Predictions of a model fitted to DFT for materials that may not exist (not simulated directly).

ML-r2SCAN shifted to the HSE06 gap gives Rh₃InBa₂O₈ [R3m, no. 160] an onset of direct absorption at 1 per μm of 2.76 eV.
ML-r2SCAN shifted to the HSE06 gap gives Zn₃HgO₄ [Pm, no. 6] an onset of direct absorption at 1 per μm of 1.25 eV.
ML-r2SCAN+U shifted to the HSE06 gap gives CoNiRbF₆ [Amm2, no. 38] an onset of direct absorption at 1 per μm of 3.43 eV.
ML-r2SCAN+U shifted to the HSE06 gap predicts that Ru₂Os₄Cl₃F₁₅ [Imm2, no. 44] has an onset of direct absorption at 1 per μm of 1.54 eV.